Estimates only: a machine-learned model predicted what each named method would give, and no value below is a calculation or measurement. Some random noise has been added.

The table lists the surrogate r2SCAN interface segregation energy for one Sb atom in place of a host Si atom located at the Si(110)/Mg boundary (remark: an idealized interface) as -1.5 eV.
The surrogate HSE06 result for the binding energy (neutral pair relative to its separate neutral parts, positive if bound) of a single Ru interstitial and one Pd atom in an interstitial position side by side in germanium is 1.2 eV.
Checked the surrogate r2SCAN relaxed separation work (lower of the values for leaving the impurity on the film or on the substrate) for Ru(0001) on LiAlO2(100) (γ-LiAlO2 structure) with a sheet density of 8.3e14 Cl atoms per cm² trapped beneath the film (remark: not checked against measurements) and got about 0.3 J/m².
For BAs with an interstitial Pt atom sitting right next to interstitial Sc, we find the surrogate HSE06 binding energy (neutral pair relative to its separate neutral parts, positive if bound) to be 1.4 eV.
Using surrogate r2SCAN, we find that the segregation energy (minimum dopant energy over interface sites minus its energy within the semiconductor) for a single Pd interstitial at the interface of Si(001) with an overlayer of Mo3Ge (A15) (remark: an idealized interface) is about -1.90 eV.
Next is interstitial Fe and Sn occupying one Si site side by side in α-quartz SiO2, where surrogate HSE06 puts the binding energy (drop in energy from two distant neutral defects to one neutral pair) at 1.6 eV.
The surrogate r2SCAN number for the work of separation of Sb(0001) in contact with corundum-type Al2O3(0001) across an interface containing 8.0 atoms/nm² of N (remark: not checked against measurements) is 0.3 J/m².
The entry for the Na interstitial at the interface of Sc on Ge(110) (remark: an idealized interface) records the surrogate r2SCAN segregation energy (minimum dopant energy over interface sites minus its energy within the semiconductor) as about -1.0 eV.
The entry for a single Na interstitial at the Si(111) face beneath a layer of Er5Si3 (remark: an idealized interface) records the surrogate r2SCAN solute segregation energy (energy with the dopant at its preferred interface site less that with it in the semiconductor) as -2.5 eV.
